Estimated by a model fitted to DFT

Compound; Functional; Remark; Work of separation [J/m²]
cubic PbTiO3 (100) deposited on Bi2Al4O9 (010); surrogate r²SCAN+rVV10; -; 0.9
AlF3 (0001) deposited on PbBr2 (001); surrogate r²SCAN+rVV10; -; 0.3
Ta2Se (001) deposited on Nb3Te4 (10-10); surrogate r²SCAN+rVV10; -; 0.8
Co2FeAl (111) deposited on IrF3 (10-11); surrogate r²SCAN+rVV10; this method failed a lab check: work of separation; 2.7
RhTe (10-10) deposited on Ge (111); surrogate r²SCAN+rVV10; this method failed a lab check: work of separation; 1.2
hexagonal C (0001) deposited on CsBr (100); surrogate r²SCAN+rVV10; this method failed a lab check: work of separation; 0.1
YMg (100) deposited on RbBr (100); surrogate r²SCAN+rVV10; this method failed a lab check: work of separation; 0.3
ZnGeO3 (0001) deposited on NaF (100); surrogate r²SCAN+rVV10; -; 0.6
Co2MnGe (111) deposited on CaAg (001); surrogate r²SCAN+rVV10; -; 2.8
PdGa (100) deposited on BAsO4 (100); surrogate r²SCAN+rVV10; this method failed a lab check: work of separation; 0.5
RuGe (100) deposited on MgSb2O6 (100); surrogate r²SCAN+rVV10; -; 1.6
Pm-3m FeNi3(111) on P-3m1 Sc2C(0001); surrogate r²SCAN+rVV10; -; 3.9